Estimates, from a fitted model

Columns: ML-estimated formation enthalpy per atom [eV/atom]; ML-estimated fusion temperature [K]; ML-estimated thermal conductivity κ [W/(m K)]; ML-estimated shear modulus [GPa]; ML-estimated bulk modulus [GPa]
CuHf2O2(PO4)2 -2.90 1700 3.47 54 110
FeI3 -0.30 620 1.11 7.8 12.8
Zn17N2 -0.01 790 23.9 36.7 83
Na2S3Ag4 -0.52 1100 0.51 15.8 47.4
W0.3Nb0.7Te2 -0.40 1400 2.36 23.2 41.5
BeSeO4 -1.54 910 10.7 28.8 33.9
Gd5As3 -1.31 2100 2.43 37.4 68
Br6Hg3RuSe2 -0.50 620 0.438 8.2 17.2